# Approximate values from a learned model for known or invented materials (not calculations)

* olivine-type NaTbGeO₄, germanium–terbium anti-site defect pair, charge: 0: ML-r2SCAN energy to exchange two nearby atoms 3.35 eV
* Ba₂LaSnTe₂ [P3̄m1, #164], (La_Ba + Ba_La) defect complex, charge: 0: ML-r2SCAN energy to exchange two nearby atoms -0.03 eV
* Zn8CuPd3Rh [Pmm2], Pd and Rh on each other's sites, charge: 0: ML-r2SCAN energy to exchange two nearby atoms -0.15 eV
* Ti₂N (dititanium nitride) [R3̄m, #166], (N_Ti + Ti_N) defect complex, charge: 0: ML-r2SCAN energy to exchange two nearby atoms 10.18 eV